Estimates for ideal, clean interfaces

1. film of α-Ga (111) on orthorhombic BaZnOS (110): ML-estimated r2SCAN+rVV10 (remark: this method failed a lab check: work of separation) work of separation (WoS) 1.35 J/m2
2. film of cubic Ir (100) on tetragonal Ta2B (101): ML-estimated r2SCAN+rVV10 work of separation (WoS) 6.26 J/m2
3. Im-3m Nb(110) on Fm-3m InTe(111): ML-estimated r2SCAN+rVV10 work of separation (WoS) 2.32 J/m2
4. Pn-3m SiC2N4(100) on Pnma YF3(010): ML-estimated r2SCAN+rVV10 work of separation (WoS) 0.63 J/m2